According to ML-r2SCAN+rVV10 with HSE06 band edges, a film of Cr3C2(001) on AlGaN2(100) [wurtzite (11-20)] (remark: this method failed a lab check) has an electron barrier of 1.6 eV. At the ML-r2SCAN+rVV10 with HSE06 band edges level, a film of β-W(100) on Ge2Sb2Te5(0001), lattice match 2 (remark: this method failed a lab check) shows an electron barrier of 0.1 eV. At the ML-r2SCAN+rVV10 with HSE06 band edges level, a film of NiAl(110) on RbAgO(110) (remark: this method failed a lab check) shows an electron barrier of 0.7 eV. According to ML-r2SCAN+rVV10 with HSE06 band edges, a film of TiTe2(0001) on HfS2(0001) (remark: this method failed a lab check) has an electron barrier of 0.4 eV. According to ML-r2SCAN+rVV10 with HSE06 band edges, a film of TiSi2(010) (Cmcm) on RbSmSe2(10-11) (remark: this method failed a lab check; 4f levels left out) has an electron barrier of 0.6 eV. According to ML-r2SCAN+rVV10 with HSE06 band edges, a film of Pt(111) on rhombohedral MoS2(0001) (remark: this method failed a lab check) has an electron barrier of 0.8 eV. At the ML-r2SCAN+rVV10 with HSE06 band edges level, a film of hexagonal C(0001) on Bi12SiO20(110) (remark: this method failed a lab check) shows an electron barrier of 1.8 eV. At the ML-r2SCAN+rVV10 with HSE06 band edges level, a film of NdSb(100) on PbZrO3(100) (remark: this method failed a lab check; 4f levels left out) shows an electron barrier of 1.6 eV. According to ML-r2SCAN+rVV10 with HSE06 band edges, a film of Bi3Se4(0001) on HgCdTe2(001) [zincblende (100)] (remark: this method failed a lab check) has an electron barrier of 0.1 eV. At the ML-r2SCAN+rVV10 with HSE06 band edges level, a film of Ti2AlN(0001) on AlSb(110) (remark: this method failed a lab check) shows an electron barrier of 0.8 eV. At the ML-r2SCAN+rVV10 with HSE06 band edges level, a film of YGe(010) on YNbO4(010) (remark: this method failed a lab check) shows an electron barrier of 0.5 eV. At the ML-r2SCAN+rVV10 with HSE06 band edges level, Cmcm Fe3Al2Si4(010) on P-4m2 AlGaAs2(100) [zincblende (110)] (remark: this method failed a lab check) shows an electron barrier of 1.0 eV.